Compound	Symmetry	System	Theory	Remark	Result
LaAl0.75Y0.25O3/BaSnO3 interface, coherently strained to (001)-oriented PrScO3	-	-	an ML model of a dielectric-dependent hybrid + spin-orbit coupling	this method failed a lab check	conduction band offset (second layer relative to the first layer) -3.31 eV
interface between V(110) and CaTiO3(100) (orthorhombic perovskite type)	-	-	ML-r2SCAN+rVV10 with HSE06 band edges	-	Schottky barrier to the conduction band -0.01 eV
Ba2Mg4AlSi3	I4/mmm	-	ML-r2SCAN	-	room-temperature resistivity 43.0 μΩ·cm
Sr3Al2Zn3Bi2Se12	Cm, no. 8	-	ML-r2SCAN and r2SCAN+rVV10	-	static k value 20.2
ordered CdS0.5Se0.5	P-4m2, no. 115	-	ML-r2SCAN+rVV10	-	average linear thermal expansion coefficient at 300 K 3.4 10⁻⁶/K
LaY2In3O9	P63cm, no. 185	-	ML-r2SCAN	-	ΔE_f -2.83 eV per atom
brownmillerite barium indium oxide	-	-	ML-r2SCAN+U	-	estimated energy gap 1.31 eV
Pnma ThSe2(001) on P-4m2 InGaAs2(100) [zincblende (110)]	-	-	ML-r2SCAN+rVV10 with HSE06 band edges	-	valence band offset (film relative to the substrate) -0.43 eV
N40Al60 glass (2.994 g/cc)	-	-	ML-r2SCAN+rVV10	a learned potential made the glass	energy of formation from the elements -0.90 eV per atom
Eu6Mn2Co13Sb2P6	P-6m2, no. 187	-	ML-r2SCAN	-	ΔE_f -0.58 eV per atom
PtOF2	Cc, no. 9	-	ML-r2SCAN+rVV10	-	ΔE_f -1.12 eV per atom
HgIn2SnP4	I4/m	In and P on each other's sites, charge: 0	ML-r2SCAN	-	ΔE for site exchange of a nearby atom pair 2.12 eV